Rough figures, taken from calculations and perturbed at random

{"formula": "alpha-quartz germania", "case": "pair made of nitrogen at the oxygen position and the hydrogen interstitial (N_O–H_i)", "xc": "approximate HSE", "binding energy of the complex for neutral pair from neutral constituents (> 0 is attractive) [eV]": 4.51}
{"formula": "m-zirconium dioxide", "case": "pair made of germanium at the zirconium position and niobium at the zirconium position (Ge_Zr–Nb_Zr)", "xc": "approximate HSE", "binding energy of the complex for E_F at the CBM (> 0 is attractive) [eV]": -0.1}